About these data: all values are estimated by a machine-learned model of the named method and are neither calculated nor measured. Some random noise has been added.

Result for In substituting for Si at the buried interface of YGe-covered Si(110) (remark: an idealized interface), ML-r2SCAN level, best-site segregation energy: -1.26 eV.
Our ML-r2SCAN estimate of the minimum segregation energy (interface minus semiconductor interior, at the most favourable site) for Sn on the Si sublattice in the interfacial region of HfSi/SiGe(110) (remark: an idealized interface) is -0.4 eV.
The ML-r2SCAN data give the minimum segregation energy (interface minus semiconductor interior, at the most favourable site) for a single Be atom replacing Si at the Si(111) face beneath a layer of ScNiSi (relaxed from COD 1523283) (remark: an idealized interface) as -1.3 eV.
ML-r2SCAN predicts the segregation energy (energy change on moving the dopant from inside the semiconductor to its most stable interface site) for As on a host lattice site at an interface site in the amorphous Mg0.8Al0.2O1.1/Si(001) stack (remark: an idealized interface; a learned potential made the glass) to be -0.7 eV.
Entry for interstitial Au at the buried interface of V2C-covered Si(001) (remark: an idealized interface): ML-r2SCAN interface segregation energy (lowest-energy interface site minus semiconductor bulk site) = -2.7 eV.
Checked the ML-r2SCAN segregation energy (dopant energy at the best interface site minus that inside the semiconductor) for Te substituting for Ge at the interface of Ge(111) with an overlayer of Cr3Ge (remark: an idealized interface) and got -2.2 eV.
If you need the interface segregation energy (lowest-energy interface site minus semiconductor bulk site) for Li on SiGe(110) with one C atom in place of a host Si atom at the interface (remark: an idealized interface), ML-r2SCAN gives -0.71 eV.
Property: solute segregation energy (energy with the dopant at its preferred interface site less that with it in the semiconductor); system: the Zn interstitial where Ni5Ga3 (relaxed from COD 1523251) meets Si(001) (remark: an idealized interface); ML-r2SCAN value: -1.38 eV.
We consider a substitutional S atom at the interface of Si(001) with an overlayer of ScGe (remark: an idealized interface), for which the ML-r2SCAN segregation energy per dopant atom is -4.37 eV.
